Estimates for ideal, clean interfaces

Formula, Theory, Remark, Work of separation [J/m^2]
film of Mo2C(101) on Ca3AsN(110), ML-predicted r²SCAN+rVV10, this method failed a lab check: work of separation, 2.18
film of RuB2(110) on BP(110), ML-predicted r²SCAN+rVV10, this method failed a lab check: work of separation, 2.69
film of Nb5Ge3(110) on ZrTe(10-10), ML-predicted r²SCAN+rVV10, -, 1.42
P4/mmm TiAlN2(110) [rock salt (100)] on I-4 Zr3Te(100), ML-predicted r²SCAN+rVV10, -, 1.75